Surrogate-model predictions

With ML-predicted r2SCAN+rVV10, we obtain for fcc Co(111) deposited on cubic TiRu(111) an interfacial work of separation of 4.13 J/m2.